Rough figures, taken from calculations and perturbed at random

Within approximate HSE06, the C_O-Cu_i pair in α-quartz SiO2 is found to have a +2/+1 ionization level above the VBM of 0.83 eV.
The La_Hf-S_O complex in monoclinic HfO2 in P21/c was studied in approximate HSE06 (remark: the host may rearrange around La_Hf–S_O(+7); La_Hf–S_O(+7) may not be converged; the host may rearrange around La_Hf(+1); the host may rearrange around S_O(+6); S_O(+6) may not be converged; a level of La_Hf–S_O may be missing), where its binding energy of the pair in charge state +7 equals 1.09 eV.
The silicon vacancy beside a gallium atom occupying a silicon site in 4H-SiC in P63mc was studied in approximate HSE06 (remark: Ga_Si–v_Si(0) can rearrange into a lower defect; Ga_Si–v_Si can rearrange into a lower defect; v_Si can rearrange into a lower defect), where its energy gain upon Ga_Si(0) + v_Si(0) → Ga_Si–v_Si(0) equals 0.54 eV.
A nearest-neighbor pair of a F interstitial and interstitial F in wurtzite GaN was studied in approximate HSE06 (remark: the host may rearrange around F_i–F_i(+2); a lower state of F_i–F_i(+2) may be missing; F_i can rearrange into a lower defect), where its energy lowering upon pairing, F_i(+1) + F_i(+1) → F_i–F_i(+2) equals 3.7 eV.